Neural-network predictions for materials that may not exist (not calculations).

- Cs₂Se₃ (110) on MgTe₂O₅ (010): ML-r2SCAN+rVV10 (remark: this method failed a lab check) work of separation 0.4 J/m²
- WP₂ (010) on Lu₂O₃ (100): ML-r2SCAN+rVV10 (remark: this method failed a lab check) work of separation 1.3 J/m²
- tetragonal MoO₂ (101) on NaI (100): ML-r2SCAN+rVV10 (remark: this method failed a lab check) work of separation 0.6 J/m²
- FeNi₃ (111) on Hf₃AlN (001), fit 3: ML-r2SCAN+rVV10 (remark: this method failed a lab check) work of separation 4.0 J/m²